- SrMn5Cu3Si2Ag6 in Immm: ML-r2SCAN meta-GGA rms Fermi velocity 4.0 ×10⁵ m/s
- As<sub>2</sub>Sn<sub>3</sub>Te<sub>6</sub> in C2/c: ML-r²SCAN+rVV10 and r²SCAN hole polaron binding 4 meV
- Au<sub>4</sub>Ba<sub>2</sub>In<sub>3</sub>Sb in P-4m2: ML-r2SCAN meta-GGA width of hyperbolic range 0.00 eV
- CuY<sub>2</sub>Zn<sub>3</sub> in Pmm2: ML-r2SCAN meta-GGA states at the Fermi level 0.65 per eV per atom
- Mo<sub>75</sub>P<sub>25</sub> metallic glass: ML-r2SCAN meta-GGA (remark: a learned potential made the glass) mean coordination 12
- ordered Hf<sub>0.5</sub>Zr<sub>0.5</sub>O<sub>2</sub> in P-1: ML-r2SCAN meta-GGA vibrational free energy (298 K) 45 meV/atom
- SrAlAgPbSeS3 in I212121: ML-r2SCAN meta-GGA cohesive energy 4.0 eV/atom
- GeScTe<sub>2</sub> in Cmcm: ML-r2SCAN meta-GGA colour CIELAB (L*) 74
- C<sub>18</sub>H<sub>24</sub>CuN<sub>12</sub>O<sub>10</sub>V<sub>2</sub> in P-1: ML-r²SCAN+rVV10 distance to the next conduction band of its spin 0.6 eV
- Au<sub>2</sub>Mg<sub>8</sub>PdPt in P321: ML-r2SCAN meta-GGA resistivity times mean free path along best axis 13 ×10⁻¹⁶ Ω m²
- KAgZrSe3 in Cmmm: ML-r²SCAN+SOC r2SCAN gap with the coupling 0.6 eV
- Ac<sub>2</sub>NaS<sub>6</sub>U in R3: ML-r²SCAN+rVV10 volume 27 Å³/atom